Machine-learning estimates, not calculations

When AuZn(100) (Pm$\bar{3}$m)/Hf$_2$N$_2$S(0001) (P$\bar{3}$m1) is calculated with estimated r2SCAN+rVV10 (remark: this method failed a lab check: work of separation), the work of separation is 1.6 J/m². When Nb$_3$Au(110) (Pm$\bar{3}$n)/RbIO$_3$(11$\bar{2}$0) (R3m) is calculated with estimated r2SCAN+rVV10 (remark: this method failed a lab check: work of separation), the work of separation is 4.5 J/m².